Estimates, from a fitted model

# ML-estimated elastic constant c44 [GPa]; ML-estimated enthalpy of formation ΔH_f [eV/at.]; ML-estimated thermal conductivity k [W/mK]
Sr5P3PdF5: 34.4 -2.8 3.1
Pr2Ti2O7: 75 -3.6 1.8
silver silicide (Ag0.85Si0.15): 35.2 0.04 56
GaRh3 intermetallic: 120 -0.36 20
yttrium titanium copper oxide (Y2TiCuO6): 70 -3.1 2.5
calcium nickel germanide (Ca3NiGe2): 32.0 -0.63 10
MoAu2 intermetallic: 70 0.08 35
HoB2Ir2C (I4/mmm, #139): 43.0 -0.59 21